# Approximate values from a learned model for materials that may not exist (not first-principles results)

ML-r2SCAN gives SrSi12Mo2Pd2 [Im-3] a shear modulus of 55 GPa.
ML-HSE06 with spin–orbit coupling predicts that In0.5625Ga0.4375As/GaAs0.75P0.25 on Cd0.875Mg0.125S(001) (remark: this method failed a lab check) has an electron barrier from the first layer into the second of 0.43 eV.